1. TiBaCs2Se5 (space group P2_12_12_1, No. 19): ML-r2SCAN valence-band hole effective mass 2.63 m_0
2. Ga2Cd3Se6 (space group R3, No. 146): ML-r2SCAN valence-band hole effective mass 1.08 m_0
3. C14H14S2 (space group Pbcn, No. 60): ML-r²SCAN+rVV10 valence-band hole effective mass 4.4 m_0
4. MoDyO4F (space group P2_1/c, No. 14): ML-r2SCAN valence-band hole effective mass 3.5 m_0
5. KH4N3Cl2O3F8 (space group P-1, No. 2): ML-r²SCAN+rVV10 valence-band hole effective mass 22.1 m_0
6. Y2CaO4 (space group Pnma, No. 62): ML-r2SCAN valence-band hole effective mass 2.78 m_0
7. ClF7 (space group Aea2, No. 41): ML-r²SCAN+rVV10 valence-band hole effective mass 13.0 m_0
8. PaRbOCl4 (space group C2/m, No. 12): ML-r²SCAN+rVV10 valence-band hole effective mass 3.07 m_0
9. PuLi2K2Te4 (space group C2/m, No. 12): ML-r²SCAN+rVV10 valence-band hole effective mass 1.29 m_0
10. PdHgCl6 (space group P-31c, No. 163): ML-r²SCAN+rVV10 valence-band hole effective mass 3.9 m_0
11. AlIrMnTa (space group F-43m, No. 216): ML-r2SCAN valence-band hole effective mass 0.53 m_0
12. SnTiAs2S4O4 (space group Pbcm, No. 57): ML-r²SCAN+rVV10 valence-band hole effective mass 1.43 m_0
13. FeCu8O6 (space group P-1, No. 2): ML-r2SCAN valence-band hole effective mass 5.3 m_0
14. SnPuCs2H4Br16 (space group P-1, No. 2): ML-r²SCAN+rVV10 valence-band hole effective mass 6.7 m_0
15. Al2CaSe2S2 (space group Cccm, No. 66): ML-r²SCAN+rVV10 valence-band hole effective mass 0.80 m_0
16. Cu2Cr2Na2SeSO12 (space group P4_2/m, No. 84): ML-r²SCAN+U valence-band hole effective mass 9.3 m_0